Estimates from a network trained on simulations for real and hypothetical materials (not calculations).

At the ML-r2SCAN+rVV10 level, Zn₄Sn₃Te₁₂Pd₃Pt₂ in No. 25 shows a modulus of rigidity (G) of 24 GPa.

According to ML-DFT-r2SCAN, Zn₁₁Ca in No. 141 has a bulk modulus B of 85 GPa.

According to ML-DFT-r2SCAN, Zr₃BN₂ in No. 187 has an electron-phonon resistivity at 300 K of 32 micro-ohm cm.

According to ML-DFT-r2SCAN, ScMn3Zn4 in Pm-3m has an electron-phonon resistivity at 300 K of 27 micro-ohm cm.

At the ML-r2SCAN+rVV10 level, KBaMnS4 in P21/m shows a predicted band gap Eg of 0.4 eV.

At the ML-r2SCAN+rVV10 level, Bi₄Rh₃Sr₂ in No. 69 shows a predicted band gap Eg of 0.0 eV.

At the ML-DFT-HSE06 level, rubidium ferrite (RbFeO₂) in No. 166 shows an optical permittivity ε_opt of 4.2.

At the ML-r2SCAN+rVV10 level, melt-quenched amorphous tantalum zirconium scandium oxide (Zr/(Ta+Zr+Sc) = 0.24, Sc/(Ta+Zr+Sc) = 0.1) (remark: a learned potential made the glass) shows a modulus of elasticity of 104 GPa.